Estimates, from a fitted model

For each compound: ML-estimated band gap [eV]; ML-estimated volume per atom [Å^3]; ML-estimated Debye temperature [K]; ML-estimated thermal conductivity [W/(m K)]
Cs2AgBi0.18Sb0.82Br6: 2.14, 35.8, 139, 0.360
Y0.2Al0.8N: 4.48, 11.46, 695, 5.2
InHg4As3.67Cl2.33: 1.52, 25.9, 150, 0.65
Mo(GaS2)3: 2.31, 21.2, 289, 2.37
DyPd0.05Ni0.95Bi: 0.05, 22.2, 259, 2.99
Sn0.27Ca0.73Se: 1.82, 26.6, 267, 1.48
FeI1.88Cl0.12: 4.49, 32.4, 137, 1.12
BiO0.06F2.94: 4.39, 13.52, 245, 0.88
Rb2HfS3: 2.63, 30.1, 184, 1.17
GaIn0.01As0.99 (space group F-43m): 1.40, 22.7, 342, 23.7
HfHg3Br6Se2: 2.42, 30.3, 116, 0.356
Ba2TbInTe5: 1.34, 35.6, 170, 0.61
Cd0.07Hg0.93Se: 0.58, 28.1, 148, 0.89
Gd9BiGe6O27: 4.61, 13.74, 371, 2.27
BaCd2MnO5: 1.71, 13.62, 331, 1.61
Rb2In12Se19: 1.82, 29.5, 169, 0.94